Estimated by a model fitted to DFT

At the estimated r²SCAN+rVV10 level, a Ta₄N₅ (001) (I4/m)/Ag₂SiS₃ (001) (P2₁/c) junction (remark: this method failed a lab check: work of separation) shows a work of separation of 1.03 J/m².

According to estimated r²SCAN+rVV10, a tin diselenide (0001) (P3̄m1)/thallium bismuth telluride (0001) (R3̄m) junction has a work of separation of 0.3 J/m².

At the estimated r²SCAN+rVV10 level, Pm-3m Ti3AlC(111) on P-62m TaN(10-10) shows a work of separation of 5.85 J/m².

According to estimated r²SCAN+rVV10, a lanthanum oxyselenide (0001) (P3̄m1)/GST (0001) (P3̄m1) junction has a work of separation of 0.48 J/m².

At the estimated r²SCAN+rVV10 level, a platinum (111) (Fm3̄m)/LiC (101) (Immm) junction (remark: this method failed a lab check: work of separation) shows a work of separation of 1.85 J/m².

At the estimated r²SCAN+rVV10 level, a Ti₃O (0001) (P3̄1c)/Zr₂Ni (110) (I4/mcm) junction shows a work of separation of 4.12 J/m².

At the estimated r²SCAN+rVV10 level, P63/mmc Ti(10-11) on P6/mmm TiB2(0001) shows a work of separation of 8.2 J/m².

According to estimated r²SCAN+rVV10, Pnnm CuSe2(101) on Fm-3m VN(100) has a work of separation of 1.2 J/m².

At the estimated r²SCAN+rVV10 level, a palladium ditelluride (0001) (P3̄m1)/boron arsenide (110) (F4̄3m) junction (remark: this method failed a lab check: work of separation) shows a work of separation of 0.62 J/m².

At the estimated r²SCAN+rVV10 level, a LaMg (110) (Pm3̄m)/Nb₂B₃ (010) (Cmcm) junction shows a work of separation of 3.07 J/m².

According to estimated r²SCAN+rVV10, a ruthenium dioxide (110) (P4₂/mnm)/lithium phosphide (101̄0) (P6₃/mmc) junction (remark: this method failed a lab check: work of separation) has a work of separation of 1.73 J/m².

According to estimated r²SCAN+rVV10, an yttrium diboride (101̄1) (P6/mmm)/In₆WO₁₂ (0001) (R3̄) junction (remark: this method failed a lab check: work of separation) has a work of separation of 2.49 J/m².

At the estimated r²SCAN+rVV10 level, Im-3m Na(100) on P63/mmc Co(10-11) shows a work of separation of 1.45 J/m².

According to estimated r²SCAN+rVV10, a magnesium scandium sulfide (110) (Fd3̄m)/barium molybdate (101) (I4₁/a) junction has a work of separation of 0.63 J/m².

At the estimated r²SCAN+rVV10 level, the Ta-terminated ditantalum nitride (0001)–cerium (001) interface (remark: this method has passed no lab check, and failed one on pairs that react) shows a work of separation of 3.52 J/m².

According to estimated r²SCAN+rVV10, a LaMg₃ (100) (Fm3̄m)/yttrium antimonide (100) (Fm3̄m) junction has a work of separation of 1.16 J/m².

At the estimated r²SCAN+rVV10 level, a BaNbO₃ (110) (Pm3̄m)/silver subfluoride (101̄0) (P3̄m1) junction shows a work of separation of 2.68 J/m².

At the estimated r²SCAN+rVV10 level, a neodymium disulfide (010) (P2₁/c)/barium titanate (100) (Amm2) junction shows a work of separation of 1.1 J/m².

At the estimated r²SCAN+rVV10 level, a bismuth tetratitanate (201) (C2/c)/MgAl₂Se₄ (0001) (R3̄m) junction shows a work of separation of 0.26 J/m².

According to estimated r²SCAN+rVV10, a Ti₅Se₄ (110) (I4/m)/erbium (101̄0) (P6₃/mmc) junction has a work of separation of 1.86 J/m².

At the estimated r²SCAN+rVV10 level, a Pt₅Se₄ (001) (P2₁/c)/LaRh (010) (Cmcm) junction shows a work of separation of 2.04 J/m².

At the estimated r²SCAN+rVV10 level, CuPd(110) on NaF(110) (rock salt structure) (remark: this method failed a lab check: a work of adhesion's change between two substrates) shows a work of separation of 0.66 J/m².

At the estimated r²SCAN+rVV10 level, a technetium (0001) (P6₃/mmc)/bismuth iridate (111) (Fd3̄m) junction shows a work of separation of 3.48 J/m².

At the estimated r²SCAN+rVV10 level, a cobalt (0001) (P6₃/mmc)/copper (100) (Fm3̄m) junction shows a work of separation of 3.55 J/m².